Surrogate-model predictions for materials that may not exist

tetragonal La2O2(SO4) (lanthanum oxysulphate) (space group #121) by ML-r2SCAN -> α_V/3 at room temperature 9 ppm/K
Ra2Mo3O8 (space group P63mc) by ML-r²SCAN+U -> α_V/3 at room temperature 7 ppm/K
monoclinic Ba2Y2I2Br7Cl (space group #15) by ML-r²SCAN, quasi-harmonic to first order -> r²SCAN orientation-averaged coefficient of linear thermal expansion at room temperature 24 ppm/K
tetragonal ZnNbF6 (space group #87) by ML-r2SCAN -> α_V/3 at room temperature 20 ppm/K
perovskite Ti3AlC by ML-r²SCAN, quasi-harmonic to first order -> r²SCAN orientation-averaged coefficient of linear thermal expansion at room temperature 6 ppm/K
alpha-Sb5O7I by ML-r2SCAN -> α_V/3 at room temperature 16 ppm/K
triclinic Cu2Ge2O5 (space group #2) by ML-r2SCAN -> α_V/3 at room temperature 8 ppm/K
orthorhombic CoB4 (cobalt tetraboride) (space group #58) by ML-r2SCAN -> α_V/3 at room temperature 7 ppm/K
tetragonal Hf8Cu5Pb2 (space group #139) by ML-r²SCAN, quasi-harmonic to first order -> r²SCAN orientation-averaged coefficient of linear thermal expansion at room temperature 10 ppm/K
NaC3 (space group P-3m1) by ML-r²SCAN+rVV10, quasi-harmonic to first order -> r²SCAN orientation-averaged coefficient of linear thermal expansion at room temperature 23 ppm/K
alpha-terbium metaborate by ML-r²SCAN, quasi-harmonic to first order -> r²SCAN orientation-averaged coefficient of linear thermal expansion at room temperature 8 ppm/K
tetragonal LaRh2Ge2 (space group #129) by ML-r²SCAN, quasi-harmonic to first order -> r²SCAN orientation-averaged coefficient of linear thermal expansion at room temperature 11 ppm/K
monoclinic Ta2V3S8 (space group #7) by ML-r²SCAN+rVV10, quasi-harmonic to first order -> r²SCAN orientation-averaged coefficient of linear thermal expansion at room temperature 9 ppm/K
monoclinic WRuPt4 (space group #12) by ML-r²SCAN, quasi-harmonic to first order -> r²SCAN orientation-averaged coefficient of linear thermal expansion at room temperature 8 ppm/K
orthorhombic BaAlCoO4 (space group #62) by ML-r²SCAN, quasi-harmonic to first order -> r²SCAN orientation-averaged coefficient of linear thermal expansion at room temperature 9 ppm/K
tetragonal MnZn2FeIrPt11 (space group #107) by ML-r2SCAN -> α_V/3 at room temperature 10 ppm/K
ZnSiAsP (space group Cc) by ML-r2SCAN -> α_V/3 at room temperature 6 ppm/K
cubic LiTcO4 (lithium pertechnetate) (space group #216) by ML-r2SCAN -> α_V/3 at room temperature 19 ppm/K
BiAlO3 (space group Pnma) by ML-r2SCAN -> α_V/3 at room temperature 10 ppm/K
hexagonal Sb3MnAl3 (space group #183) by ML-r²SCAN, quasi-harmonic to first order -> r²SCAN orientation-averaged coefficient of linear thermal expansion at room temperature 7 ppm/K
tetragonal Sr3Y3Mg4Al4 (space group #136) by ML-r2SCAN -> α_V/3 at room temperature 15 ppm/K
hexagonal Y3Zr (space group #187) by ML-r2SCAN -> α_V/3 at room temperature 9 ppm/K
TmZrN2 (space group R-3m) by ML-r2SCAN -> α_V/3 at room temperature 7 ppm/K
cubic Mg5Pd6Zn4Si16 (space group #216) by ML-r²SCAN, quasi-harmonic to first order -> r²SCAN orientation-averaged coefficient of linear thermal expansion at room temperature 12 ppm/K
orthorhombic Ir2Al (space group #62) by ML-r²SCAN, quasi-harmonic to first order -> r²SCAN orientation-averaged coefficient of linear thermal expansion at room temperature 7 ppm/K
orthorhombic CoPtGe2 (space group #40) by ML-r2SCAN -> α_V/3 at room temperature 11 ppm/K
HfPtCuAl (space group F-43m) by ML-r²SCAN, quasi-harmonic to first order -> r²SCAN orientation-averaged coefficient of linear thermal expansion at room temperature 11 ppm/K
BeMoN2 (space group R3m) by ML-r²SCAN, quasi-harmonic to first order -> r²SCAN orientation-averaged coefficient of linear thermal expansion at room temperature 5 ppm/K
rhombohedral P (elemental phosphorus) (space group #166) by ML-r²SCAN+rVV10 -> α_V/3 at room temperature 12 ppm/K
monoclinic HfTi4N (space group #15) by ML-r2SCAN -> α_V/3 at room temperature 7 ppm/K
orthorhombic Ca6Hg5Tl (space group #71) by ML-r2SCAN -> α_V/3 at room temperature 21 ppm/K
Y2Mg3Ga4 (space group Cmce) by ML-r2SCAN -> α_V/3 at room temperature 16 ppm/K